All results below come from a machine-learned surrogate that estimates what the named method would give; none is a calculation or measurement. Some random noise has been added.

For the Rh(001)-on-fluorite-type ThO2(111) interface carrying B at an areal density of 13.9 nm^-2 (remark: not checked against measurements), estimated r2SCAN gives the work of adhesion (energy per area to part the interface into relaxed surfaces, leaving the impurity where the energy is lower) as about 1.07 J/m2.
Q: What is the estimated HSE06 pair dissociation energy (energy needed to split the neutral pair into isolated neutral defects) for one H atom in an interstitial position directly beside a single Al interstitial in anatase TiO2? A: -0.04 eV.
The table lists the estimated r2SCAN interface segregation energy for Ga on the Si sublattice sitting between the VIr3 film and the SiGe(110) surface (remark: an idealized interface) as -0.4 eV.
In the estimated r2SCAN description of one Zn atom in place of a host Si atom at the interface that Si(001) forms with Ca5Ge3 (relaxed from COD 1525750) (remark: an idealized interface), the segregation energy per dopant atom is -1.8 eV.
[estimated r2SCAN+rVV10] The relaxed film-substrate work of separation for a film of Fe(110) on TiN(001) (rock salt structure) with 7.5 atoms/nm² of H at the interface (remark: this method has passed no lab check, and failed one on pairs that react) is 1.8 J/m².
When the interface between Co(0001) and rhombohedral oxyfluoride-type YOF(0001) containing a sheet density of 8.1e14 N atoms per cm² (remark: this method failed a lab check: a work of adhesion's change between two substrates) is treated with estimated r2SCAN+rVV10, the relaxed work of separation (cost per unit area of detaching the film, with the impurity on the more favourable face) is 0.3 J/m2.
The pair stabilization energy (energy saved by combining two neutral defects into a neutral complex) obtained with estimated HSE06 for As occupying one Se site next to the H_i defect in zinc-blende ZnSe is about 2.33 eV.
Evaluating the interfacial segregation energy for Sn at a site normally held by Ge at the interface between VSn2 (relaxed from COD 1528218) and Ge(111) (remark: an idealized interface) with estimated r2SCAN gives -0.4 eV.
Question: For the Fe(110)/Ni2B(101) (CuAl2 structure) boundary decorated with 7.9e14 S atoms per square centimetre (remark: not checked against measurements), what is the work of separation (relaxed separated slabs minus the joined interface, per unit area, with the impurity on its preferred side) in estimated r2SCAN? Answer: 1.6 J/m2.
For A-type sesquioxide-type La2O3(0001) coated with Au(111), with H impurities at 1.3e15 cm⁻² at the boundary (remark: not checked against measurements), we find the estimated r2SCAN relaxed separation work (lower of the values for leaving the impurity on the film or on the substrate) to be 0.3 J/m².
The estimated r2SCAN data give the interface segregation energy (referenced to the dopant inside the semiconductor, negative if the best interface site attracts it) for an extra Pt atom between lattice sites at the buried interface of Gd5Si3-covered Si(111) (remark: an idealized interface) as about -3.6 eV.
Note on the Au(001)/Fe2P-type Pd2Si(0001) interface with 0.31 ML of Cr (remark: not checked against measurements): relaxed film-substrate work of separation with estimated r2SCAN is 2.17 J/m2.
The predicted work of separation (relaxed, with the impurity staying on whichever surface gives the lower energy) for Au(111) on HfO2(-111) (baddeleyite structure) with 2/3 ML of C between them (remark: not checked against measurements), using estimated r2SCAN, is 0.1 J/m2.
The pair binding strength (energy by which the neutral pair lies below its separate neutral constituents) obtained with estimated HSE06 for the nearest-neighbour pair of an extra F atom between lattice sites and substitutional Ta on the Si site in silicon is 2.1 eV.
The table lists the estimated HSE06 pair stabilization energy (energy saved by combining two neutral defects into a neutral complex) for an extra H atom between lattice sites and the Ag interstitial on neighbouring sites in In0.5Ga0.5As, with In and Ga in alternate (001) planes (the real alloy is mostly random) as 0.9 eV.
At the estimated r2SCAN level, the relaxed separation work for RuAl(110) on bixbyite-type In2O3(110) with 5.5 atoms/nm² of O between them (remark: not checked against measurements) is 1.2 J/m2.
Within estimated HSE06, the pair stabilization energy (energy saved by combining two neutral defects into a neutral complex) for Se substituting for N paired with Sb at a site normally held by N at nearest-neighbour distance in GaN (P63mc) comes to 0.11 eV.
